Sc$_{7}$Bi$_{15}$PbO$_{38}$ in Cmcm | ML-DFT-r2SCAN | single-crystal elastic constant C13 74 GPa
Sr$_{5}$N$_{2}$S$_{2}$ in C2/m | ML-r2SCAN+rVV10 | single-crystal elastic constant C13 31 GPa
Sc5Sn2AgTe in P4/mmm | ML-r2SCAN+rVV10 | single-crystal elastic constant C13 46 GPa
LaScAsN$_{3}$ in P2$_{1}$/m | ML-DFT-r2SCAN | single-crystal elastic constant C13 77 GPa